# ML estimates for known or invented materials (not first-principles results)

ML-r²SCAN+U gives Sr3Mn2O8 [P4/nmm] an effective mass of electrons along the crystallographic c axis of 7.4 m0. ML-r2SCAN meta-GGA predicts that Bi4Te3S3 [Cm, monoclinic] has an effective mass of electrons along the crystallographic c axis of 0.50 m0. ML-r2SCAN meta-GGA gives RhZnF5 [C2/c, monoclinic] an effective mass of electrons along the crystallographic c axis of 0.78 m0. ML-r²SCAN+U predicts that WTlCa2O6 [R-3m, rhombohedral] has an effective mass of electrons along the crystallographic c axis of 2.52 m0.